AgBi$_4$Te$_7$ (space group #164) by ML-r²SCAN+rVV10 -> plasma frequency 1.79 eV
NiTi$_4$Te$_8$ (space group #156), (0001) slab by ML-RPBE -> adsorption energy of N by RPBE 1.03 eV